Estimates, from a fitted model

# ML-estimated thermal conductivity [W m⁻¹ K⁻¹]; ML-estimated volume per atom [Å³]; ML-estimated highest zone-centre phonon frequency [cm-1]; ML-estimated Debye temperature Θ_D [K]; ML-estimated Young's modulus [gigapascals]
NiCuS2 | 7.4 16.15 370 303 74
CuCo0.25Sn1.75S4 | 1.22 20.5 359 277 69
GaSbSe0.003 | 27.1 28.5 227 269 80
SbN3 | 5.7 15.41 1680 255 47
Mo5P0.92B2.08 | 25.4 12.20 599 498 360
Ho2Te3 | 1.36 32.6 157 193 61
Cu3NbS3.5Se0.5 | 2.84 20.4 436 288 65
Mg2Ge0.8Si0.2Se4 [Pnma] | 1.30 23.8 392 266 60